# ML estimates for real and hypothetical materials (not simulated directly)

1. K2Mn3Sn2Br13 in P21/m: ML-r²SCAN+U+rVV10 CBM effective mass 2.08 mₑ
2. Ni₂As₂O₇ in C2/c: ML-HSE06 estimated Eg 4.34 eV
3. CrP2 on diamond(001): ML-r²SCAN with HSE06 band edges (remark: this method failed a lab check) n-type Schottky barrier 4.04 eV
4. cubic HfB₁₂(100)/cubic GaAs(110) Schottky contact: ML-r²SCAN+rVV10 with HSE06 band edges (remark: this method failed a lab check) n-type Schottky barrier 0.66 eV